MgAs2 [Pbca] by ML-HSE06 -> predicted band-gap energy 1.24 eV
PtMgS5 (platinum magnesium sulfide) [Cmcm, orthorhombic] by ML-HSE06 -> predicted band-gap energy 0.65 eV
Ba2P6O11 [P1] by ML-HSE06 -> predicted band-gap energy 4.45 eV
Mg8Mn8TiSi7O32 [Cm, monoclinic] by ML-HSE06 -> predicted band-gap energy 3.83 eV
LiTl2GaF6 (lithium thallium gallium fluoride) [Fm-3m, cubic] by ML-HSE06 -> predicted band-gap energy 5.44 eV
PrRh2Sn4 [Pnma] by ML-HSE06 (remark: 4f levels left out) -> predicted band-gap energy 0.00 eV
Tl6Si2Ge4Pb2O19 [P-1, triclinic] by ML-HSE06 -> predicted band-gap energy 3.81 eV
K2YbCuBr6 (potassium ytterbium copper bromide) [I-4m2, tetragonal] by ML-HSE06 -> predicted band-gap energy 1.02 eV